According to ML-r2SCAN, crystalline Nb3Mo on amorphous HfO2 with 7 O/nm² between them (remark: a learned potential made the glass) has a unrelaxed work of separation of 3.01 J/m².
According to ML-HSE06 with spin–orbit coupling, In0.25Al0.6875Ga0.0625As/In0.375Al0.625As0.875P0.125 on a (001) AlAs0.625P0.375 substrate (remark: this method failed a lab check) has a hole barrier from the first layer into the second of -0.02 eV.